| formula | space group | theory | result |
|---|---|---|---|
| monoclinic RbUO3F | P21/m | ML-r2SCAN meta-GGA | electron effective mass 23.9 m₀ |
| monoclinic LaRuZn2 | P21/m | ML-r2SCAN meta-GGA | B0 82 GPa |